Compound  Functional  Interface energy per unit area [J m⁻²]
CdZnTe2(110) contacted by Ta  ML-DFT-r2SCAN  0.90
diamond(001) contacted by YPt3  ML-DFT-r2SCAN  4.27
GaSb(001) contacted by Mo3Si  ML-DFT-r2SCAN  1.53
Si(110) contacted by MgCu2  ML-DFT-r2SCAN  0.71